Source of all values: a machine-learned model estimating the named method's output, not calculations or measurements. Some random noise has been added.

The entry for an extra Pt atom between lattice sites attached to a vacancy whose nearest neighbours include two B in silicon records the estimated HSE06 attachment energy (one extra neutral interstitial joining a neutral cluster, positive if bound) as about 4.6 eV.
The table lists the estimated HSE06 total association energy (energy released when the vacancy and all dopants come together, all species neutral) for a cluster of two Mg and two C substituted next to a vacancy in Ge (Fd-3m) as 1.6 eV.
Entry for SiGe (F-43m) with La substituting for Si sitting right next to one C atom in place of a host Si atom (remark: all defects neutral): estimated HSE06 pairwise binding energy = 0.6 eV.
Note that the estimated HSE06 interstitial trapping energy for the Al2V complex in silicon after capturing the Ti interstitial (remark: all defects neutral) is 1.9 eV.
[estimated HSE06] The overall cluster binding energy (all species neutral, positive when more stable than the fully separated parts) for a vacant site bordered by one In and three P in substitutional positions in germanium is 4.82 eV.
The defect binding energy (pair and separate parts all uncharged, positive means bound) obtained with estimated HSE06 for germanium containing the Ti interstitial and the Fe-on-Ge substitution as nearest neighbours is about 3.0 eV.
Q: What is the estimated HSE06 pair binding energy (neutral charge states, negative if unbound) for substitutional S on the Ge site directly beside an extra Au atom between lattice sites in Ge? A: 1.8 eV.
Density functional theory with estimated HSE06 puts the sequential binding energy (energy with which the preformed neutral cluster holds one further neutral interstitial) for the defect in Si made by adding an extra S atom between lattice sites to a vacant site bordered by one In in substitutional positions at about 4.80 eV.
For Ni at an interstitial site added to a vacant site bordered by two Mg in substitutional positions in silicon (remark: all defects neutral), estimated HSE06 gives the stepwise interstitial binding energy as 2.0 eV.
The estimated HSE06 number for the neutral-pair binding energy of the nearest-neighbour pair of C at an interstitial site and Pd at a site normally held by Si in SiGe, ordered as zinc blende (the real alloy is random) is 1.50 eV.
The estimated HSE06 result for the neutral complex binding energy of substitutional Y paired with B at a site normally held by Si at nearest-neighbour distance in silicon is about 1.19 eV.
For a system consisting of a cluster of two Bi and two As substituted next to a vacancy in Ge (Fd-3m), the estimated HSE06 total association energy (energy released when the vacancy and all dopants come together, all species neutral) is 6.72 eV.
Property: pair binding energy (energy of the isolated neutral defects minus that of the neutral pair); system: SiGe, ordered as zinc blende (the real alloy is random) containing an interstitial Zr atom and substitutional O on the Si site as nearest neighbours; estimated HSE06 value: 3.0 eV.
Estimated HSE06 puts the complex binding energy (sum of the two neutral formation energies minus that of the neutral pair) for one Co atom in an interstitial position in the first coordination shell of an extra O atom between lattice sites in silicon at -0.1 eV.
With exchange and correlation described by estimated HSE06, the pair binding energy (neutral charge states, negative if unbound) for the first-neighbour pair formed by Cd at a site normally held by Ge and one Pt atom in an interstitial position in Ge is 1.2 eV.
The short answer is that the estimated HSE06 binding energy for a defect pair in SiGe with the B_Si substitutional defect next to one Ca atom in place of a host Si atom (remark: all defects neutral) is about 0.4 eV.
Note that the estimated HSE06 pair dissociation energy (energy needed to split the neutral pair into isolated neutral defects) for the C interstitial immediately neighbouring the Fe-on-Si substitution in SiGe is 2.1 eV.
